Compound, Space group, System, Functional, Remark, Result
Pb(111) coating on diamond-type C(001), -, -, ML-r²SCAN+rVV10 with HSE06 band edges, -, electron barrier 4.38 eV
CsRbTe, P-62m, -, ML-r2SCAN, -, electronic permittivity 3.77
AlWB2(100) surface, I4_1/amd, -, ML-r2SCAN, -, surface energy 1.96 J/m²
LaSCl, P4/nmm, -, ML-r²SCAN+rVV10, -, hole mass 1.00 m_e
Gd3NbO7, Cmcm, Ti on Nb's site, "an ML model of the study of a defect (r²SCAN, against HSE06's band edges)", further charges may be stable, "defect's formation energy in mid-gap, under the growth that favours it -0.59 eV"
Rb5AgO2S, P4/mmm, S_i, ML-r²SCAN with HSE06 band edges, further charges may be stable, transition level above valence band (+1/0) 0.27 eV
Sr3ZnPtO6, R-3c, (10-10) surface, ML-r2SCAN, -, ionization potential 3.47 eV
Cs8H3Br4Cl, R-3m, -, ML-r²SCAN+rVV10, -, mean electron effective mass 0.64 electron masses
In3AlP4(100) surface, P-43m, -, an ML model of the study of adsorption in HSE06 (starting from r²SCAN's structures), -, adsorption energy of CO by HSE06 -0.20 eV
C10H14N3O8P, P-1, -, ML-HSE06, -, estimated band gap 3.88 eV
K3TaNb2(BO3)6, P-1, -, ML-r2SCAN, -, electronic permittivity by r2SCAN 3.15
Ga2AlB3, C2/m, -, ML-r2SCAN, -, shear modulus 64 GPa
amorphous Ge0.17Se0.3S0.53, -, -, ML-r²SCAN+rVV10, a learned potential made the glass, formation energy -0.07 eV/atom
"BaHf0.75Sn0.25O3/Sr0.5Pb0.5SnO3 interface, coherently strained to (001)-oriented Ba0.5Pb0.5HfO3", -, -, an ML model of a dielectric-dependent hybrid+SOC, this method failed a lab check, electron barrier from the first layer into the second -2.40 eV
Sr2Mg3S5, Pnnm, "S–Mg exchange defect, charge: 0", ML-r2SCAN, -, energy to exchange two nearby atoms 4.89 eV
"Sr0.5Pb0.5Sn0.75Ti0.25O3/NaTaO3 interface, coherently strained to (001)-oriented AgNbO3", -, -, an ML model of a dielectric-dependent hybrid+SOC, this method failed a lab check, electron barrier from the first layer into the second -0.64 eV
Ti, P63/mmc, dilute Sn solute, ML-r2SCAN, -, heat of solution from its element -1.10 eV
CsTm2Al2CuS7(10-1) surface, P-1, -, ML-r²SCAN+rVV10, -, surface energy 0.48 J/m²
NaAuF2, P2_1/c, "V_Au^{0}, Au-rich", ML-r²SCAN+rVV10, -, formation energy 0.51 eV
La2FeGe4MoPt7, Amm2, -, "ML-r²SCAN, quasi-harmonic to first order", -, mean linear thermal expansion at 300 K by r2SCAN 10.1 10⁻⁶/K
Lu(O2)(PO4), Cm, -, ML-HSE06, -, estimated band gap 4.62 eV
Y3Co3Ga8, Immm, "Ga–Co exchange defect, charge: 0", ML-r2SCAN, -, energy to exchange two nearby atoms 0.63 eV
film of Ta3Sb on AlN(0001), -, -, ML-r²SCAN with HSE06 band edges, this method failed a lab check, electron barrier 2.49 eV
M-LiTa3O8(110) on top of cubic CaO(100), -, -, ML-r²SCAN+rVV10, this method failed a lab check, work of separation 0.83 J/m²